Surrogate-model predictions

Task: estimate the ML-predicted DFT-HSE06 result for substitutional Be on the Hf site next to substitutional Si on the Hf site in baddeleyite-type hafnium oxide.
Answer: binding energy E$_b$ (($\mathrm{Be_{Hf}}$-$\mathrm{Si_{Hf}}$)[3−] from $\mathrm{Be_{Hf}}$[2−] + $\mathrm{Si_{Hf}}$[−], positive = bound) 0.35 eV

Task: estimate the ML-DFT-HSE06 result for substitutional S on the O site next to substitutional Ti on the In site in bixbyite indium oxide.
Answer: binding energy E$_b$ (($\mathrm{S_{O}}$-$\mathrm{Ti_{In}}$)[3+] from $\mathrm{S_{O}}$[2+] + $\mathrm{Ti_{In}}$[+], positive = bound) -0.32 eV

Task: estimate the estimated DFT-HSE06 result for substitutional P on the Ga site next to substitutional P on the Ga site in gallium nitride (remark: shallow levels aren't counted).
Answer: trap level E$_t$ − E$_v$ (4+/2+) 1.71 eV

Task: estimate the ML-estimated DFT-HSE06 result for $\mathrm{Ta_{i}}$ migration in SiGe (F$\bar{4}$3m, No. 216) (ordered zinc-blende, q = +2).
Answer: migration barrier 2.22 eV

Task: estimate the ML-estimated DFT-HSE06 result for substitutional Sn on the Ti site next to H at an interstitial site in anatase (titanium dioxide).
Answer: binding energy E$_b$ (($\mathrm{Sn_{Ti}}$-$\mathrm{H_{i}}$)[+] from $\mathrm{Sn_{Ti}}$[0] + $\mathrm{H_{i}}$[+], positive = bound) 0.01 eV

Q: What does ML-predicted DFT-HSE06 give for substitutional Mg on the B site next to substitutional Mo on the B site in hexagonal boron nitride?
A: The binding energy E$_b$ (E$_F$ at midgap, positive = bound) is 1.7 eV.

Q: What does estimated DFT-HSE06 give for Cr at an interstitial site next to Fe at an interstitial site in 4H-silicon carbide (P6$_3$mc, No. 186) (remark: shallow levels aren't counted)?
A: The trap level E$_t$ − E$_v$ (2+/+) is 1.57 eV.

Q: What does estimated DFT-HSE06 give for substitutional As on the Ge site next to substitutional Fe on the Ge site in argutite (germanium dioxide) (remark: shallow levels aren't counted)?
A: The trap level E$_t$ − E$_v$ (+/0) is 0.97 eV.

Q: What does estimated DFT-HSE06 give for Cl on As's site next to O on As's site in zinc-blende GaAs (F-43m) (remark: shallow levels aren't counted)?
A: The trap level E$_t$ − E$_v$ (3+/+) is 0.26 eV.

Q: What does ML-predicted DFT-HSE06 give for substitutional Al on the Mg site next to substitutional Ge on the Mg site in magnesium oxide?
A: The binding energy E$_b$ (($\mathrm{Al_{Mg}}$-$\mathrm{Ge_{Mg}}$)[−] from $\mathrm{Al_{Mg}}$[+] + $\mathrm{Ge_{Mg}}$[2−], positive = bound) is 1.13 eV.

Task: estimate the ML-DFT-HSE06 result for Cl on O's site next to Na on Zr's site in monoclinic ZrO2 (P21/c).
Answer: binding energy E$_b$ (($\mathrm{Cl_{O}}$-$\mathrm{Na_{Zr}}$)[2+] from $\mathrm{Cl_{O}}$[+] + $\mathrm{Na_{Zr}}$[+], positive = bound) 1.48 eV

Task: estimate the estimated DFT-HSE06 result for Pd on Ge's site next to interstitial Ni in diamond-cubic Ge (Fd-3m) (remark: shallow levels aren't counted).
Answer: trap level E$_t$ − E$_v$ (0/−) 0.38 eV

Task: estimate the estimated DFT-HSE06 result for substitutional Be on the Si site next to substitutional P on the N site in beta-silicon nitride (P6$_3$/m, No. 176).
Answer: binding energy E$_b$ (($\mathrm{Be_{Si}}$-$\mathrm{P_{N}}$)[+] from $\mathrm{Be_{Si}}$[0] + $\mathrm{P_{N}}$[+], positive = bound) 3.95 eV

Task: estimate the ML-predicted DFT-HSE06 result for substitutional N on the O site next to Mn at an interstitial site in zinc oxide (remark: shallow levels aren't counted).
Answer: trap depth E$_c$ − E$_t$ (3+/2+) 1.85 eV

Task: estimate the ML-DFT-HSE06 result for O on N's site next to Y on Al's site in wurtzite AlN (P63mc).
Answer: binding energy E$_b$ (E$_F$ at midgap, positive = bound) 0.54 eV

Q: What does ML-DFT-HSE06 give for Ga on Cd's site next to Mo on Cd's site in zinc-blende CdTe (F-43m)?
A: The binding energy E$_b$ (E$_F$ at midgap, positive = bound) is 0.07 eV.

Q: What does surrogate DFT-HSE06 give for substitutional Fe on the Hf site next to a missing Hf atom in hafnon (hafnium silicate)?
A: The binding energy E$_b$ (($\mathrm{Fe_{Hf}}$-$\mathrm{v_{Hf}}$)[5−] from $\mathrm{Fe_{Hf}}$[−] + $\mathrm{v_{Hf}}$[4−], positive = bound) is -1.1 eV.

Task: estimate the ML-estimated DFT-HSE06 result for a substitutional N atom next to Fe at an interstitial site in silicon.
Answer: binding energy E$_b$ (($\mathrm{N_{Si}}$-$\mathrm{Fe_{i}}$)[−] from $\mathrm{N_{Si}}$[−] + $\mathrm{Fe_{i}}$[0], positive = bound) 1.14 eV

Task: estimate the surrogate DFT-r2SCAN result for $\mathrm{Au_{i}}$ migration in silica (P3$_2$21, No. 154) (α-quartz, q = +3).
Answer: migration barrier 0.7 eV

Q: What does ML-predicted DFT-HSE06 give for substitutional Cl on the O site next to substitutional Si on the Al site in theta-alumina (C2/m, No. 12) (remark: shallow levels aren't counted)?
A: The trap depth E$_c$ − E$_t$ (2+/0) is 1.5 eV.

Q: What does ML-estimated DFT-HSE06 give for substitutional Ga on the P site next to O at an interstitial site in indium phosphide (remark: shallow levels aren't counted)?
A: The trap level E$_t$ − E$_v$ (−/2−) is 1.28 eV.

Q: What does surrogate DFT-HSE06 give for a substitutional Ni atom next to vanadium at an interstitial site in diamond (carbon)?
A: The binding energy E$_b$ (($\mathrm{Ni_{C}}$-$\mathrm{vanadium_{i}}$)[2+] from $\mathrm{Ni_{C}}$[0] + $\mathrm{vanadium_{i}}$[2+], positive = bound) is 2.12 eV.

Task: estimate the ML-predicted DFT-HSE06 result for substitutional Li on the Zr site next to Na at an interstitial site in HZO (Pc, No. 7) (alloy in an ordered configuration).
Answer: binding energy E$_b$ (E$_F$ at midgap, positive = bound) 1.53 eV

Task: estimate the ML-DFT-r2SCAN result for interstitial vanadium diffusion in cuprous oxide (Pn$\bar{3}$m, No. 224) (cuprite, q = +4).
Answer: migration barrier 0.82 eV